Q: What does ML-r2SCAN and r2SCAN+rVV10 give for Ag3NbSe4 [P-43m]?
A: The static dielectric constant is 5.76.